Machine-learning estimates, not calculations

When a PdHg (111)/VS₄ (111̄) junction is calculated with surrogate r2SCAN+rVV10 (remark: this method failed a lab check: work of separation), the work of separation W_sep is 0.9 J m-2.